crystal & theory & electron barrier [eV] \\
\hline
TiN (001)/La2SiO5 (100) interface & ML-r2SCAN+rVV10 with HSE06 band edges & 1.78 \\